All results below come from a machine-learned surrogate that estimates what the named method would give; none is a calculation or measurement. Some random noise has been added.

Density functional theory with surrogate HSE06 puts the vacancy-dopant cluster binding energy (amount by which the neutral cluster lies below all its isolated neutral parts) for the dopant-decorated vacancy Zn3PV in α-germanium at 4.2 eV.
The surrogate HSE06 number for the binding energy (positive if they attract) (between neutral defects) of zirconium incorporated on the germanium sublattice complexed with an interstitial zirconium atom in zinc-blende SiGe (F$\bar{4}$3m, ordered alloy structure) is 1.3 eV.
This section concerns the (Hfᵢ + Fe(Si)) complex in zinc-blende Si₀.₅Ge₀.₅ (ordered alloy phase), whose binding energy of the complex (positive if bound) for neutral pair from neutral constituents in surrogate HSE06 is 2.4 eV.
Here the E_bind (neutral defects, > 0 is attractive) for the Cu_i-Fe_Si complex in Si-I is given by surrogate HSE06 as 2.14 eV.
Note on the Mg_{Si}–Cu_{Si} complex in diamond cubic Si (Fd-3m, cubic): binding energy (positive if they attract) (between neutral defects) with surrogate HSE06 is 1.5 eV.
Here the binding energy Eb (isolated defects minus complex) for neutral pair from neutral constituents for a substitutional As atom paired with Mn at an interstitial site in Si is given by surrogate HSE06 as about -0.12 eV.
For reference, the surrogate HSE06 binding energy (positive if they attract) (between neutral defects) for a W-for-Si substitution adjacent to a Fe-for-Si substitution in zinc-blende SiGe (F-43m, No. 216, ordered alloy) is about 0.6 eV.
Surrogate HSE06 attachment energy (one extra neutral interstitial joining a neutral cluster, positive if bound) for diamond-cubic Ge (Fd-3m) containing interstitial zinc attached to a monovacancy with three C substituted in its first shell: 4.7 eV.
The surrogate HSE06 functional places the binding energy (neutral defects, positive = bound) for Y on Si's site next to interstitial Ta in zinc-blende SiGe (F-43m, an ordered alloy) at 2.25 eV.
Surrogate HSE06 predicts the pairing energy (neutral pair from neutral constituents, > 0 is attractive) for manganese at an interstitial site neighboring sodium at an interstitial site ($\mathrm{Mn_{i}}$–$\mathrm{Na_{i}}$) in Si (elemental silicon) to be 0.76 eV.
In the surrogate HSE06 description of the defect in α-germanium made by adding one copper atom in an interstitial position to the BeV complex, the trap binding energy (last interstitial only, all species neutral, positive if trapped) is 3.2 eV.
Property: trapping energy (energy released when the neutral cluster binds one more neutral interstitial); system: a single molybdenum interstitial trapped by the vacancy-dopant cluster Mg4V in Ge; surrogate HSE06 value: about 2.6 eV.
